Surrogate-model predictions for known or invented materials (not simulated directly):

Formula, Space group, Case, Theory, Remark, Ionization energy [eV]
CdVO3, P21/m, "(010) surface, from the bulk band edges", ML-r²SCAN+U, -, 5.36
Na2HgI4, I-42m, "(001) surface, from the bulk band edges", ML-HSE, -, 7.08
B2SnO4, Ama2, "(100) facet, from the bulk band edges", ML-HSE, -, 6.37
RbVO5P, P2_12_12_1, "(010) facet, from the bulk band edges", ML-HSE, -, 6.60
NaZn3GaSe5, P213, "(110) surface, from the bulk band edges", ML-r²SCAN+rVV10, -, 5.81
Sr2P2O7, C2/m, "(110) surface, from the bulk band edges", ML-HSE, -, 6.85
MgBaSbF, P4/nmm, "(101) facet, from the bulk band edges", ML-HSE, -, 3.94
CrI2, C2/m, "(001) facet, from the bulk band edges", ML-r²SCAN+U+rVV10, -, 5.59
MgNa2S2, Immm, "(001) facet, from the bulk band edges", ML-HSE, -, 4.44
CdTlNaTe2, C2/m, "(100) facet, from the bulk band edges", ML-r²SCAN+rVV10, -, 4.28
Ga2V15BaO26, P1, "(101) facet, from the bulk band edges", ML-r²SCAN, -, 3.62
Pd2Y2O5, Pnma, "(100) facet, from the bulk band edges", ML-r²SCAN, -, 4.91
In2TiO5, R3m, "(11-20) surface, from the bulk band edges", ML-r²SCAN, -, 6.72
C5H9O4PS, Pna2_1, "(110) facet, from the bulk band edges", ML-r²SCAN+rVV10, -, 6.30
CsLi2(OH)3, P21/m, "(201) surface, from the bulk band edges", ML-r²SCAN+rVV10, -, 4.80
HgMgS2, P3m1, "(0001) facet, from the bulk band edges", ML-r²SCAN+rVV10, -, 6.01
Ba3B2O6, R-3c, "(0001) facet, from the bulk band edges", ML-HSE, -, 5.11
SrGa2O7B2, R-3c, "(01-18) facet, from the bulk band edges", ML-HSE, -, 8.18
CuBa5O6, C2/m, "(10-1) facet, from the bulk band edges", ML-HSE, -, 3.75
HgGaCdAlSe5, P-4m2, "(112) facet, from the bulk band edges", ML-r²SCAN+rVV10, -, 5.88
RbYSeO3Cl2, P-1, "(010) facet, from the bulk band edges", ML-r²SCAN, -, 7.19
Rb2CdCr2O8·2H2O, P-1, "(110) facet, from the bulk band edges", ML-r²SCAN, -, 6.92
Ta3BaI3O16, Pmmn, "(001) facet, from the bulk band edges", ML-r²SCAN+rVV10, -, 6.80
Na2B4O7, I4_1cd, "(112) facet, from the bulk band edges", ML-HSE, -, 7.66
Cs3Ba6V3Hg3O20, P1, "(101) surface, from the bulk band edges", ML-HSE, -, 5.19
AlAuN2, Pna2_1, "(210) facet, from the bulk band edges", ML-r²SCAN, -, 5.72
Mo2BaO4, Pnma, "(100) facet, from the bulk band edges", ML-HSE, -, 2.50
Al2MgO4, I4_1/amd, "(118) facet, from the bulk band edges", ML-r²SCAN+U, -, 6.99
PtCs2O2, I4/mmm, "(110) facet, from the bulk band edges", ML-HSE, -, 4.41
CaGe3S4, Cmcm, "(010) facet, from the bulk band edges", ML-HSE, -, 4.64
Nd2O(CN2)2, C2/c, "(100) surface, from the bulk band edges", ML-HSE, 4f levels left out, 6.52
CeCsSe2, R-3m, "(01-15) facet, from the bulk band edges", ML-r²SCAN+rVV10, -, 3.09